Estimates, from a fitted model

ML-estimated C12 [gigapascals]:
Ni0.98Ag0.02: 149
RbAg2Pd: 39.6
YbAs0.03P0.97O4: 24.4
Cr0.99Hf0.01B2: 114
N1.4As0.6 (P63/mmc): 21.9
Au0.8Ir0.2 (Fm-3m): 174
Li7NbV2O11: 37.2
Si4P2.4N0.25: 41.5